Within ML-r2SCAN, amorphous Si52La26Al22 oxide (remark: a learned potential made the glass) is found to have an estimated gap with tail states of 4.43 eV. Within ML-r2SCAN, amorphous Ga51Ti49 oxynitride with 37% N (remark: a learned potential made the glass) is found to have an estimated gap with tail states of 2.25 eV.